Surrogate-model predictions

Crystal, Space group, Case, Method, Result
baddeleyite-type HfO2, -, B on Hf's site next to F on O's site, estimated HSE06, pair binding energy (B_Hf(0) + F_O(+1) → B_Hf–F_O(+1)) 0.58 eV
3C-SiC, F-43m, single Ru atom replacing Si and an interstitial H atom on neighbouring sites, ML-estimated HSE06, defect-pair binding energy for Ru_Si(+1) + H_i(-1) → Ru_Si–H_i(0) 1.44 eV
wurtzite GaN, -, complex of a lutetium atom occupying a gallium site and an yttrium atom occupying a gallium site, surrogate HSE06, binding energy evaluated at the valence band's top -0.07 eV
"crystalline InGaZnO4, with Ga and Zn ordered in rows", -, 1NN complex of one Ge atom in place of a host In atom with the Ga vacancy, ML-predicted HSE06, binding energy associated with Ge_In(+1) + v_Ga(0) + 2 h⁺ → Ge_In–v_Ga(+3) 0.47 eV
α-quartz SiO2, -, K on Si's site next to Zr on Si's site, ML-estimated HSE06, binding energy for K_Si(-2) + Zr_Si(0) → K_Si–Zr_Si(-2) 0.58 eV